LaAgTe2 (P2_1/c, monoclinic) | ML-HSE06 hybrid DFT | predicted minimum direct band gap with spin-orbit coupling: 1.22 eV
Y2InS4F (C2/m, monoclinic) | ML-r2SCAN meta-GGA | predicted minimum direct band gap with spin-orbit coupling: 2.18 eV
Ag2HgGeS4 (I-42m, tetragonal) | ML-GW (G0W0@r²SCAN) | predicted minimum direct band gap with spin-orbit coupling: 1.10 eV
Rb2LiTlBr6 (Fm-3m, cubic) | ML-HSE06 hybrid DFT | predicted minimum direct band gap with spin-orbit coupling: 1.63 eV
BaIn4Te7 (Pmn21) | ML-HSE06 hybrid DFT | predicted minimum direct band gap with spin-orbit coupling: 1.46 eV
Na2Si2PoO6 (C2/m) | ML-r2SCAN meta-GGA | predicted minimum direct band gap with spin-orbit coupling: 2.01 eV
AuRhS2 (R-3m, rhombohedral) | ML-HSE06 hybrid DFT | predicted minimum direct band gap with spin-orbit coupling: 2.17 eV
Sc4O3(BO3)2 (Pm, monoclinic) | ML-r2SCAN meta-GGA | predicted minimum direct band gap with spin-orbit coupling: 4.56 eV
CdCaBr4 (C2/m, monoclinic) | ML-HSE06 hybrid DFT | predicted minimum direct band gap with spin-orbit coupling: 4.23 eV
SrBi2Br6 (P-31m, trigonal) | ML-r²SCAN+rVV10 | predicted minimum direct band gap with spin-orbit coupling: 1.38 eV
As2Te2S (C2/m) | ML-GW (G0W0@r²SCAN) | predicted minimum direct band gap with spin-orbit coupling: 1.01 eV
Mg2AuInSe4 (I-42m, tetragonal) | ML-r²SCAN+rVV10 | predicted minimum direct band gap with spin-orbit coupling: 0.94 eV